Surrogate-model predictions (not simulated directly):

monoclinic MgCd2Se3 [#9], (010) facet by ML-r2SCAN => ionisation energy 6.3 eV
tetragonal Cu2SnO4 [#88], (211) facet by ML-r2SCAN+U => ionisation energy 5.9 eV